A fitted model's guesses.

## Ba2Ag in I4/mmm, (001) face
ML-r²SCAN results
surface energy σ: 0.32 J/m²